Crystal, Theory, Remark, Refractive index (633 nm)
amorphous Sn66Si28Zn6 oxide, ML-r2SCAN with HSE06's shift, a learned potential made the glass; this method failed a lab check, 1.89
amorphous 72SiO2-22.2WO3-5.8Y2O3 (mol%), ML-r2SCAN with HSE06's shift, a learned potential made the glass; this method failed a lab check, 1.63